Estimated by a model fitted to DFT

{"formula": "c-Si", "case": "complex of a Pt_Si substitution and a cobalt interstitial", "xc": "ML-estimated HSE06", "binding energy (attraction positive) for Pt_Si(-1) + Co_i(+1) → Pt_Si–Co_i(0) [eV]": 0.99}
{"formula": "SiC", "sg": "P63mc", "case": "O(i) [+2], 4H", "xc": "ML-r2SCAN", "long-range migration barrier [eV]": 2.94}